To the reader: each result here is what a machine-learned model estimates the named functional would give, not a calculation or measurement. Some random noise has been added.

Our ML-estimated HSE06 estimate of the neutral complex binding energy for an extra Co atom between lattice sites and Be substituting for Si side by side in SiGe, ordered as zinc blende (the real alloy is random) is about 1.86 eV.
The ML-estimated HSE06 functional places the trap binding energy (last interstitial only, all species neutral, positive if trapped) for an extra B atom between lattice sites added to a vacancy decorated with one Zn on adjacent substitutional sites in Si (Fd-3m) at about 5.8 eV.
Within the ML-estimated HSE06 approximation, the pair binding strength (energy by which the neutral pair lies below its separate neutral constituents) for an interstitial F atom and the Cd_Si substitutional defect in adjacent positions in the SiGe (F-43m) lattice takes the value 0.7 eV.
The table lists the ML-estimated HSE06 interstitial detachment energy (cost of moving the added interstitial far from the cluster, all species neutral) for the complex formed when C at an interstitial site joins the vacancy-dopant cluster Ge2V in silicon as 5.6 eV.
ML-estimated HSE06 predicts the binding energy for the nearest-neighbour pair of As at a site normally held by Si and a single C interstitial in SiGe, ordered as zinc blende (the real alloy is random) (remark: all defects neutral) to be about 0.8 eV.
